Learned estimates of DFT results for materials that may not exist (not calculations).

Cs₁₀Tl₂Cu₂Bi₅As in P222₁, orthorhombic (300 K) was studied in ML-r²SCAN+rVV10, where its isotopically pure lattice thermal conductivity equals 0.248 W/(m K).
Within ML-DFT-r2SCAN, Mg₄Ta₂O₉ in P1, triclinic is found to have a mean lattice thermal conductivity with one isotope of each element at 300 K by the Boltzmann equation in r2SCAN of 6.3 W/(m K).
Within ML-r²SCAN+rVV10, CsPrTe₂ in R3̄m, rhombohedral (300 K) is found to have an isotopically pure lattice thermal conductivity of 2.15 W/(m K).
Within ML-DFT-r2SCAN, Rb4HfO4 in P-1 (at 300 K) is found to have an isotopically pure lattice thermal conductivity of 0.85 W/(m K).
cubic antiperovskite K₃OI was studied in ML-DFT-r2SCAN, where its mean lattice thermal conductivity with one isotope of each element at 300 K by the Boltzmann equation in r2SCAN equals 1.01 W/(m K).
Within ML-DFT-r2SCAN, SmAlSF4 in P-42m is found to have a mean lattice thermal conductivity with one isotope of each element at 300 K by the Boltzmann equation in r2SCAN of 3.7 W/(m K).
ScNb₃S₆ in P6₃22, hexagonal (300 K) was studied in ML-DFT-r2SCAN, where its isotopically pure lattice thermal conductivity equals 16.3 W/(m K).
Within ML-DFT-r2SCAN, LuNb₂As₂PO₁₂ in I4₁/a, tetragonal is found to have a mean lattice thermal conductivity with one isotope of each element at 300 K by the Boltzmann equation in r2SCAN of 3.6 W/(m K).